ZnScAlS4 (Imma), (011) surface by ML-r²SCAN+D4 → ionization potential 5.48 eV
AgCuMgSiS4 (Pna21, orthorhombic), (100)-oriented surface by ML-r²SCAN → ionization potential 5.47 eV
Cs3ZnI5 (Pnma, orthorhombic), (001)-oriented surface by ML-r²SCAN+rVV10 → ionization potential 5.50 eV
Li4GeTe4 (P-43m, cubic), (111)-oriented surface by ML-r²SCAN → ionization potential 5.05 eV
K2S2O8 (P-1, triclinic), (001)-oriented surface by ML-r²SCAN+rVV10 → ionization potential 6.95 eV
K2MnNb2O7 (P42/mnm, tetragonal), (210)-oriented surface by ML-r²SCAN+rVV10 → ionization potential 3.62 eV
La4Zr3O12 (R-3), (0001) surface by ML-r²SCAN → ionization potential 5.51 eV
Li2Ge(OH)6 (P21/c, monoclinic), (011)-oriented surface by ML-r²SCAN → ionization potential 6.41 eV